Task: estimate the ML-r2SCAN meta-GGA result for SnReGa₆ (space group P4/mmm, no. 123).
Answer: reflectance dip wavelength 539 nm

Task: estimate the ML-r2SCAN meta-GGA result for MgZn (space group Cmcm, no. 63).
Answer: reflectance dip wavelength 640 nm

Q: What does ML-r2SCAN meta-GGA give for Ca₂MgPd₂ (space group P4/mbm, no. 127)?
A: The reflectance dip wavelength is 440 nm.

Q: What does ML-r2SCAN meta-GGA give for ScTiRhPt (space group F4̄3m, no. 216)?
A: The reflectance dip wavelength is 492 nm.

Task: estimate the ML-r2SCAN+rVV10 result for AuSrNiZn (space group R3m, no. 160).
Answer: reflectance dip wavelength 571 nm

Q: What does ML-r2SCAN meta-GGA give for Ba₃Ag₂In₂ (space group C2/m, no. 12)?
A: The reflectance dip wavelength is 448 nm.

Q: What does ML-r2SCAN meta-GGA give for BaCaAg₂In₂ (space group P3̄m1, no. 164)?
A: The reflectance dip wavelength is 489 nm.

Task: estimate the ML-r2SCAN meta-GGA result for Ti₂Ni₂Cu₂InAl (space group P4̄m2, no. 115).
Answer: reflectance dip wavelength 556 nm

Task: estimate the ML-r2SCAN meta-GGA result for SrCu₂P₂ (space group P4/nmm, no. 129).
Answer: reflectance dip wavelength 578 nm

Task: estimate the ML-r2SCAN+rVV10 result for CaMg₁₂Nb₆C₄ (space group Pmc2₁, no. 26).
Answer: reflectance dip wavelength 448 nm

Task: estimate the ML-r2SCAN meta-GGA result for ZnB₃Ru₂ (space group P4/mmm, no. 123).
Answer: reflectance dip wavelength 556 nm

Q: What does ML-r2SCAN meta-GGA give for Ti₆PtS₂ (space group P6̄2m, no. 189)?
A: The reflectance dip wavelength is 450 nm.